All values below are estimates from a machine-learned model of what the named method would give, not calculations or measurements. Some random noise has been added.

The surrogate HSE06 hybrid DFT result for the binding energy (positive if they attract) (between neutral defects) of interstitial Mn next to interstitial Ru in HfO2 (Pca21) is 0.4 eV.
The E_b (neutral defects, positive if bound) for the silicon-tellurium pair (Si_O–Te_O) in wurtzite beryllia, according to surrogate HSE06 hybrid DFT, is 1.3 eV.
For interstitial Cu next to interstitial S in Si2N2O (Cmc21), the binding energy (positive if they attract) (between neutral defects) at the surrogate HSE06 hybrid DFT level of theory is about 3.66 eV.
[surrogate HSE06 hybrid DFT] The binding energy of the complex (energy cost of separating the pair) for neutral defects for Nb substituting for Zn neighboring P substituting for O in wurtzite zinc oxide (P63mc) is 2.5 eV.
The value we adopt for the surrogate HSE06 hybrid DFT pairing energy (positive if bound) for neutral pair from neutral constituents of the Sr–vacancy complex (Sr_In–V_In) in indium(III) phosphide is 1.0 eV.
The surrogate HSE06 hybrid DFT value of the binding energy of the complex (neutral pair from neutral constituents, energy cost of separating the pair) for Cd on Sc's site next to interstitial Pt in cubic Sc2O3 (Ia-3) is about 4.9 eV.
For the chlorine–sodium complex (Cl$_{C}$–Na$_{i}$) in 4H-silicon carbide, the surrogate HSE06 hybrid DFT binding energy (positive if they attract) (between neutral defects) is 1.42 eV.
